Machine-learning estimates, not calculations

{"compound": "ScSi(010)/monoclinic Ga2O3(100) junction", "method": "surrogate r2SCAN+rVV10", "remark": "this method failed a lab check: work of separation", "work of separation [J/m²]": 1.25}
{"compound": "BaO2H2(001)/YI3(0001) junction", "method": "surrogate r2SCAN+rVV10", "work of separation [J/m²]": 0.22}
{"compound": "P63/mmc Ru(0001) on P-6m2 MoP(10-10)", "method": "surrogate r2SCAN+rVV10", "work of separation [J/m²]": 4.41}
{"compound": "LaSb(100)/Sr2Nb5O9(001) junction", "method": "surrogate r2SCAN+rVV10", "work of separation [J/m²]": 0.84}